compound, method, barrier height for holes going from the film to the substrate [eV]
"R32 Ga7Te10(01-12) on Fd-3m Si(100), fit 3", ML-r²SCAN+rVV10 with HSE06 band edges, -0.15
"Cu2SiS3(010) grown on SrO2(001), coincidence cell 2", ML-r²SCAN+rVV10 with HSE06 band edges, 1.25
Cu2ZnSiS4(010) grown on RbLaS2(10-11), ML-r²SCAN+rVV10 with HSE06 band edges, 0.46
K3Bi(0001) grown on AlGaAs2(100) [zincblende (110)], ML-r²SCAN+rVV10 with HSE06 band edges, 1.08
"BaWO4(112) grown on InP(111)A, coincidence cell 2", ML-r²SCAN+rVV10 with HSE06 band edges, -3.84
La2O2Se(01-11) grown on Ta3N5(110), ML-r²SCAN+rVV10 with HSE06 band edges, 0.03
OsP2(010) grown on Ba2ZrO4(001), ML-r²SCAN+rVV10 with HSE06 band edges, 0.18
"CdTe(100) grown on AlGa3N4(010) [wurtzite (11-20)], coincidence cell 2", ML-r²SCAN+rVV10 with HSE06 band edges, 1.25